Estimates from a network trained on simulations for real and hypothetical materials (not simulated directly):

We ran ML-DFT (r2SCAN) on Pd8AuAs2 (C2/m) and found that its volume is 16 Å^3/atom.